Note: every value here is a machine-learned estimate of the named method's result; none was calculated or measured. Some random noise has been added.

Turning to Ta (110) bonded to HfC (001) (rock salt structure) with P at a dose of 4.7e14 cm^-2 in between (remark: this method has passed no lab check, and failed one on pairs that react), the estimated r2SCAN+rVV10 relaxed work of separation (cost per unit area of detaching the film, with the impurity on the more favourable face) amounts to 2.3 J/m^2.
What does estimated HSE06 give for the association energy (neutral pair from neutral constituents, > 0 is attractive) of the Cl-Zr pair (Cl_O–Zr_i) in ceria (CeO2)? 0.1 eV.
Evaluating the binding energy (positive if they attract) (between neutral defects) for Ti on C's site next to interstitial Cu in C (Fd-3m) with estimated HSE06 gives 2.79 eV.
Estimated r2SCAN segregation energy for an extra Zr atom between lattice sites at the interface that Ge (001) forms with Ir₂Si (remark: an idealized interface): -3.7 eV.
With the estimated r2SCAN functional, the interfacial work of separation for the Cd (0001)/RhSi (001) (FeSi structure) stack with a sheet density of 3.7e14 N atoms per cm² between the layers (remark: not checked against measurements) works out to 0.8 J/m^2.
Checked the estimated r2SCAN solute segregation energy (energy with the dopant at its preferred interface site less that with it in the semiconductor) for a single P atom replacing Si located at the SiGe (110)/Sn boundary (remark: an idealized interface) and got -0.9 eV.
For the segregation energy (dopant energy at the best interface site minus that inside the semiconductor) of Mn at an interstitial site at the interface between Mo₃Si and Si (111) (remark: an idealized interface), estimated r2SCAN yields -1.6 eV.
The estimated r2SCAN value of the minimum segregation energy (interface minus semiconductor interior, at the most favourable site) for the Ta interstitial where Ti₂Cu₃ meets Ge (001) (remark: an idealized interface) is about -3.79 eV.
The estimated r2SCAN value of the impurity-modified work of separation for Au (001) bonded to TaB (101) (CrB structure) with O at an areal density of 12.7 nm^-2 in between (remark: not checked against measurements) is 0.1 J/m^2.
Question: For the Ta (110)/Sr-terminated SrHfO₃ (101) (orthorhombic perovskite structure) stack with 7.5 atoms of Zr per square nanometre between the layers (remark: not checked against measurements), what is the relaxed work of separation in estimated r2SCAN? Answer: 1.64 J/m^2.
The entry for Sn (100) bonded to ZrN (110) (rock salt structure) with Cl at a dose of 7.3e14 cm^-2 in between (remark: not checked against measurements) records the estimated r2SCAN interfacial work of separation as 0.08 J/m^2.
The estimated HSE06 result for the E_bind (> 0 is attractive) for neutral pair from neutral constituents of a defect pair of a sodium atom occupying a zinc lattice site and a nitrogen interstitial defect (Na_{Zn}–Nᵢ) in OZn is 1.4 eV.
This section concerns the Pt-Al pair (Pt_Si–Alᵢ) in diamond cubic elemental silicon (Fd3̄m), whose binding energy of the complex (neutral defects, > 0 is attractive) in estimated HSE06 is 2.2 eV.
In the case of In (101) bonded to Al-terminated AlB₂ (0001) (aluminium diboride structure) with 7.2 atoms of S per square nanometre in between (remark: not checked against measurements), the relaxed adhesion energy (work per area to split the interface, minimized over which surface keeps the impurity) from estimated r2SCAN is 0.3 J/m^2.
For reference, the estimated r2SCAN work of separation (relaxed separated slabs minus the joined interface, per unit area, with the impurity on its preferred side) for the NiAl (110)-on-Ti₂N (110) (anti-rutile structure) interface carrying 1.3e15 N atoms per square centimetre (remark: not checked against measurements) is 1.5 J/m^2.
For the Lu₂O₃/Ge (001) interface with a single O interstitial (remark: an idealized interface; a learned potential made the glass), estimated r2SCAN gives the segregation energy as about -0.9 eV.
The estimated HSE06 result for the total binding energy (neutral cluster relative to all its separate neutral parts, positive if bound) of the vacancy-centred B3AsV cluster in diamond-cubic Ge (Fd-3m) is about 2.0 eV.
For reference, the estimated HSE06 binding energy (positive if they attract) (between neutral defects) for a Mn-vacancy complex (V(Si)–Mn(Si)) in elemental silicon (Si) is 2.41 eV.
